Output of a DFT surrogate for possibly hypothetical materials (not calculations)

Calculations on a neutral scandium vacancy defect in cubic Sc₅Y₃O₁₂ (space group Ia3̄d) (in the scandium-rich limit) with ML-DFT (r2SCAN) yield an E_f of 13.1 eV.
With ML-DFT (r2SCAN), we obtain for a neutral Cu vacancy in Cu3Fe2O6 (space group Im-3m) (Cu-rich) an E_f of 2.2 eV.
Calculations on a neutral gallium vacancy defect in monoclinic Al₂Ga₄Ni₆As₃Pd₃ (space group Cm) (in the gallium-rich limit) with ML-DFT (r2SCAN) yield an E_f of 1.8 eV.
With ML-DFT (r2SCAN), we obtain for a neutral sulfur vacancy defect in monoclinic MgCaGe₂S₆ (space group C2/c) (in the sulfur-rich limit) an E_f of 1.3 eV.
Calculations on a neutral Te vacancy in Sn2TeAs4 (space group I4/m) (Te-rich) with ML-r2SCAN+rVV10 yield an E_f of 1.4 eV.
With ML-r2SCAN+rVV10, we obtain for a neutral yttrium vacancy defect in triclinic ZrScYO₅ (space group P1) (in the yttrium-rich limit) an E_f of 13.7 eV.
With ML-DFT (r2SCAN), we obtain for a neutral oxygen vacancy defect in monoclinic ScRbSi₂O₆ (space group C2/c) (in the oxygen-rich limit) an E_f of 6.1 eV.
With ML-DFT (r2SCAN), we obtain for a neutral sulfur vacancy defect in tetragonal HfS (space group I4₁md) (in the sulfur-rich limit) an E_f of 4.9 eV.
With ML-DFT (r2SCAN), we obtain for a neutral actinium vacancy defect in orthorhombic Sn₆PtAc₂ (space group Cmmm) (in the actinium-rich limit) an E_f of 3.9 eV.
Calculations on a neutral gallium vacancy defect in orthorhombic Au₃GaZnYO₃ (space group Cmcm) (in the gallium-rich limit) with ML-DFT (r2SCAN) yield an E_f of 3.7 eV.
With ML-DFT (r2SCAN), we obtain for a neutral niobium vacancy defect in triclinic NbTa₂Gd₃O₁₂ (space group P1̄) (in the niobium-rich limit) an E_f of 14.8 eV.
With ML-r2SCAN+rVV10, we obtain for a neutral silicon vacancy defect in orthorhombic ordered BaGe₀.₅Si₀.₅ (space group Amm2) (in the silicon-rich limit) an E_f of 1.5 eV.